Calculated results with some random noise added

We ran approximate HSE06 on B on Si's site next to Mg on Si's site in alpha-quartz SiO2 [P3221] (remark: the host may rearrange around B_Si–Mg_Si(+2); the host may rearrange around Mg_Si(+1); a lower state of Mg_Si(+1) may be missing) and found that its binding energy for E_F pinned at the valence band's top is 1.69 eV.

We ran approximate r2SCAN meta-GGA on vanadium diffusing interstitially in monoclinic HfO$_{2}$ [P2$_{1}$/c] (monoclinic, q=+2, unpaired electrons: 3) and found that its migration energy barrier along the [1 0 1] direction is 2.6 eV.

We ran approximate HSE06 on the 1NN complex of Mg substituting for Si with S at a site normally held by C in 4H-SiC and found that its transition level above valence band (+1/0) is 0.77 eV.

We ran approximate HSE06 on a complex of nitrogen substituting for oxygen and substitutional strontium on the hafnium sublattice in Hf0.5Zr0.5O2 in hafnia's polar orthorhombic form, with Hf and Zr in alternate (001) planes and found that its transition level above valence band (+1/0) is 2.55 eV.

We ran approximate HSE06 on Cl on O's site next to Zn on Al's site in α-Al2O3 and found that its +2/+1 level relative to the VBM is 0.75 eV.

When Si on the Ga site beside F on the O site in beta-Ga2O3 is calculated with approximate HSE06, the binding energy (positive if they attract) (between neutral defects) is -0.73 eV.